| crystal | space group | system | theory | remark | result |
|---|---|---|---|---|---|
| cubic PdO2 | Pa-3 | - | ML-r²SCAN | - | κL (avg., isotopically pure, 300 K, r2SCAN-BTE) 59 W/m-K |
| cubic InGa3N4 | P-43m | Mg incorporated on the In sublattice (Mg_In) | ML-HSE06 | further charges may be stable | (1+/0) charge transition level above the VBM 0.01 eV |
| B19Nb13Ni68 glass | - | - | ML-r²SCAN | a learned potential made the glass; the modulus is about 15% above a fully relaxed glass's | modulus of elasticity 148 GPa |
| tetragonal TaPt8 | I4/mmm | Pt vacancy hopping, path: the easiest | ML-r2SCAN on a learned potential's paths | - | Em 1.47 eV |
| AlP0.875Sb0.125/CdSe0.6875Te0.3125 heterojunction on a (001) Zn0.375Cd0.625Se substrate | - | - | ML-HSE06+SOC | this method failed a lab check | band offset VBM(AlP0.875Sb0.125) − VBM(CdSe0.6875Te0.3125) 0.03 eV |
| MgCuAs | Pnma | Cu and Mg on each other's sites, charge: 0 | ML-r²SCAN | - | E_f (close antisite pair) 1.25 eV |
| AlGaAs2(110)–PdCoO2 interface | - | - | ML-r2SCAN with HSE06 band edges | this method failed a lab check | φBn 0.97 eV |
| triclinic K2W2S2O13 | P-1 | - | ML-r²SCAN | - | me* 14.1 m_0 |
| orthorhombic Mn10Zn3Ag2B30 | Pmm2 | - | ML-r²SCAN | - | bulk elastic modulus 199 GPa |
| crystalline Zn/a-HfSiO4 | - | - | ML-r²SCAN | a learned potential made the glass | unrelaxed work of separation 0.33 J m⁻² |
| hexagonal K2CeSi3O9 | P63/m | (10-12) slab, from the bulk band edges | ML-HSE06 | - | ionisation energy 7.66 eV |
| orthorhombic YGa | Cmcm | - | ML-r²SCAN | - | intraband plasma frequency 3.21 eV |
| tetragonal MnInGePd3 | P4/mmm | - | ML-r²SCAN | - | estimated band gap 0.00 eV |
| Co3Mo/a-HfSiO4 | - | - | ML-r²SCAN | a learned potential made the glass | unrelaxed work of separation 1.31 J m⁻² |
| a-SiO2/a-HfO2 (oxide layer: 50% Cs + 50% P) | - | - | ML-r²SCAN | a learned potential made the glass; this method failed a lab check; the HfO2 is largely crystalline | ΔVT -1.283 V |
| Ti2TaGe | P4/mmm | - | ML-PBEsol | - | estimated band gap 0.00 eV |
| orthorhombic Np4ZnN2 | Cmcm | - | ML-HSE06 | - | estimated band gap 0.00 eV |
| amorphous TeO2/Sc2O3-doped SiO2 (22.4 mol% TeO2 and 2 mol% Sc2O3) | - | - | ML-r2SCAN+rVV10 | a learned potential made the glass | dens. 3.09 g/cm³ |
| Ta2NiS4 (2L) | - | - | ML-r2SCAN+rVV10 | this method failed a lab check | work of separation 0.380 J m⁻² |
| SrCaSe2 | P4/mmm | Sr on Se's site | ML-r2SCAN+rVV10 with HSE06 band edges | further charges may be stable | (0/1-) charge transition level above the VBM 2.98 eV |
| AgMg(110) on a B-terminated CuAl2-type Mo2B(001) substrate | - | - | ML-r2SCAN+rVV10 | this method failed a lab check | work of separation 2.54 J m⁻² |
| Fm-3m TiN(100) on P4mm PbTiO3(100) | - | - | ML-r2SCAN+rVV10 with HSE06 band edges | this method failed a lab check | φBn 0.19 eV |
| tetragonal CaLa2As5Ru6Pt8 | P4/mmm | - | ML-revTPSS | - | E_form -0.60 eV/atom |
| HfTe2(0001) [P-3m1] deposited on AlP(110) [F-43m], lattice match 4 | - | - | ML-r2SCAN+rVV10 with HSE06 band edges | this method failed a lab check | φBn 0.90 eV |